Machine-learning estimates, not calculations

At the surrogate HSE06 level, interstitially diffusing Sb in the +1 charge state in wurtzite BeO shows a migration barrier of 1.58 eV.